Estimated by a model fitted to DFT

AgScO₂(011̄2) [R3̄m]/YF₃(010) [Pnma] by ML-r2SCAN+rVV10 => work of separation 0.91 J/m²
YNi₂(100) [Fd3̄m]/Rb₂PtCl₆(111) [Fm3̄m] by ML-r2SCAN+rVV10 (remark: this method failed a lab check: work of separation) => work of separation 2 J/m²
NbAs(001) [I4₁md]/Pd₂B(010) [Pnnm] by ML-r2SCAN+rVV10 => work of separation 3.36 J/m²
TiGe₂(111) [Fddd]/Pd₂₀Te₇(011̄2) [R3̄] by ML-r2SCAN+rVV10 => work of separation 2.21 J/m²